A fitted model's guesses for possibly hypothetical materials (not first-principles results)

According to ML-r2SCAN+rVV10, CaFe7Ge3C (space group P1) has a modulus of elasticity in shear of 64 GPa.